# Output of a DFT surrogate for materials that may not exist (not first-principles results)

Calculations on ordered Zr$_3$In$_{0.5}$Al$_{0.5}$ (space group #111) with ML-r2SCAN yield an enthalpy of formation of -0.26 eV atom⁻¹.

Calculations on RuNaRb$_2$Br$_6$ (space group #14) with ML-r2SCAN yield a clamped-ion permittivity ε$_∞$ computed with the r2SCAN functional of 3.71.

Calculations on the (001) surface of FeCo$_3$Ca$_6$O$_{12}$ (space group #5) (from the bulk band edges) with ML-HSE06 yield a VBM depth below vacuum of 5.28 eV.

With ML-r2SCAN, we obtain for Ni and Ti on each other's sites in Ni2Ti3O8 (space group P63mc) (charge: 0) a close anti-site pair energy of 0.29 eV.

Calculations on PtMnSiO$_6$ (space group #163) (at 300 K) with ML-r²SCAN+U yield an isotopically pure κ$_{ph}$ of 21.9 W/mK.

With ML-r2SCAN, we obtain for amorphous Zn$_{0.46}$W$_{0.26}$Si$_{0.25}$Ge$_{0.03}$O$_{1.8}$ (remark: a learned potential made the glass) a total dielectric constant (electronic + ionic) of 9.0.

Calculations on a-SiO$_2$/(C,Dy)O$_x$/a-HfO$_2$ (C:Dy = 75:25 in the interlayer) with ML-r2SCAN (remark: a learned potential made the glass; this method failed a lab check; the HfO2 is largely crystalline) yield a V$_{th}$ shift of -0.499 V.

With ML-r²SCAN+rVV10 with HSE06 band edges, we obtain for the cubic LaMg (100)/triclinic HfZrO$_4$ (001) [baddeleyite (001)] interface (remark: this method failed a lab check) an n-type Schottky barrier of 0.76 eV.

Calculations on K(110) on HfGeO4(001) (scheelite structure) with ML-r²SCAN+rVV10 with HSE06 band edges yield an n-type Schottky barrier of 1.07 eV.

Calculations on amorphous Mg81Ge19 oxide with ML-r²SCAN with HSE06's shift (remark: a learned potential made the glass; this method failed a lab check) yield a predicted E$_{Tauc}$ of 4.14 eV.

Calculations on Zn$_5$Au$_4$Pd (space group #123) with ML-r2SCAN yield a G of 25.0 GPa.

With an ML model of a learned potential, we obtain for amorphous As$_{0.1}$Te$_{0.23}$S$_{0.67}$ a mass per unit volume of 3.34 g/cm³.

With ML-r2SCAN, we obtain for CdNaBi$_4$O$_8$ (space group #191) an enthalpy of formation of -1.16 eV atom⁻¹.

With ML-r2SCAN, we obtain for Sc10C3O8 (space group P-1) a G of 122 GPa.

With ML-r2SCAN, we obtain for amorphous aluminum strontium oxynitride (Sr/(Al+Sr) = 0.05, N/(N+O) = 0.24) (remark: a learned potential made the glass) an energy of formation (E$_{form}$) of -2.61 eV atom⁻¹.

Calculations on Zn$_2$Au$_2$Sr (space group #215) with ML-r2SCAN (remark: without LO-TO splitting) yield an ω$_{max}$(Γ) of 172 1/cm.

Calculations on amorphous Si–C–N (33 at.% Si, 12 at.% C and 55 at.% N, density 3.097 g/cm³) with ML-r²SCAN+rVV10 (remark: a learned potential made the glass) yield a Young's modulus E of 288 GPa.

Calculations on the (110) surface of silver bromide (space group #225) (from the bulk band edges) with ML-HSE06 yield a VBM depth below vacuum of 6.64 eV.

Calculations on SnP3 on c-BN(001) with ML-r2SCAN yield an interfacial energy γ of 4.10 J/m².

Calculations on the layered boron nitride-type BN (0001)/Ag (001) interface with ML-r²SCAN+rVV10 with HSE06 band edges yield an n-type Schottky barrier of 2.68 eV.

With ML-r2SCAN, we obtain for a film of TaRh$_3$ on InAlAs$_2$ (001) an interfacial energy γ of 0.74 J/m².

Calculations on the tetragonal K2PtCl4(111)/tetragonal ZrO2(001) heterojunction with ML-r²SCAN+rVV10 with HSE06 band edges yield a valence-band offset (K$_2$PtCl$_4$ minus ZrO$_2$) of 1.82 eV.

Calculations on interstitial Cs in CsLuTe2 (space group R-3m) with ML-DD-RSH-CAM (remark: further charges may be stable) yield a trap level E$_t$ − E$_v$ (+/0) of 2.30 eV.

With ML-r2SCAN, we obtain for amorphous ZrO$_2$ with a Pt$_3$Sb metal gate (remark: a learned potential made the glass; this method failed a lab check) an effective gate work function φ$_m$,eff of 4.85 eV.